This document contains no calculations or measurements, only machine-learned estimates of what each named method would give. Some random noise has been added.

The interface segregation energy (referenced to the dopant inside the semiconductor, negative if the best interface site attracts it) that estimated r2SCAN assigns to Mn$_5$Ge$_3$ (Mn5Si3 type) on SiGe(110) with the Ta_i defect at the interface (remark: an idealized interface) is -2.5 eV.
Evaluating the binding energy E<sub>b</sub> (positive if bound) for neutral pair from neutral constituents for Al on Ge's site next to interstitial vanadium in alpha-quartz GeO2 (P3121) with estimated HSE06 gives about 5.5 eV.
Based on estimated r2SCAN+rVV10, the relaxed separation energy per unit area for Mo(110) deposited over fluorine at an areal density of 11.8 nm^-2 on B-terminated aluminium diboride-structured TiB$_2$(0001) (remark: this method has passed no lab check, and failed one on pairs that react) is estimated at 0.5 J/m².
We consider a complex of a substitutional Cd impurity and a substitutional Na impurity in diamond cubic Si (Fd-3m, cubic), for which the estimated HSE06 binding energy (positive if they attract) (between neutral defects) is 1.9 eV.
Estimated r2SCAN predicts the minimum segregation energy (interface minus semiconductor interior, at the most favourable site) for an interstitial carbon atom at an interface site in the TaPd$_2$/Ge(110) stack (remark: an idealized interface) to be about -2.0 eV.
